Estimates, from a fitted model

# ML-estimated E_g [eV]; ML-estimated Debye temperature [K]
Sb₂Pb₂O₅ is 2.78 210
Cu₁.₉₂Fe₀.₀₈O is 2.36 190
Mg₀.₆Zn₀.₄Se is 3.52 260
Li₄.₈₃Al₀.₁₇TeO₆ is 4.66 590
Sm₂CoPb₄Se₃O₁₈ is 2.93 270
Ta₃Cl₈ is 1.24 190
Zr₁.₈₀₄₂Hf₀.₀₅₅₈CuS₄ is 1.14 290
KEu₀.₉₇Ba₀.₀₃GeS₄ is 1.73 210